Machine-learning estimates, not calculations

{"formula": "film of hexagonal HfB2(0001) on rhombohedral IrF3(01-12)", "xc": "surrogate r²SCAN+rVV10", "remark": "this method failed a lab check: work of separation", "ideal work of separation (W_sep) [J/m^2]": 3.82}